Ag2BaSiSeS3 (P1) was studied in ML-r²SCAN, where its widest phonon gap equals 105 cm-1.

Al0.625Ga0.375As0.375P0.625/AlP0.5As0.5, coherently strained to (001)-oriented Al0.4375Ga0.5625P was studied in ML-HSE06+SOC, where its estimated second layer's gap equals 1.85 eV.